Surrogate-model predictions

1. zinc-blende BAs, one Li atom in place of a host B atom adjacent to a single Y atom replacing B: ML-predicted HSE06 (remark: shallow levels aren't counted) ε(-1/-2) above the valence band maximum 1.03 eV
2. monoclinic HfO2, Fe at an interstitial site with one Se atom in place of a host O atom as its nearest neighbour: ML-HSE06 (remark: shallow levels aren't counted) (0/-1) level measured from the valence band maximum 5.3 eV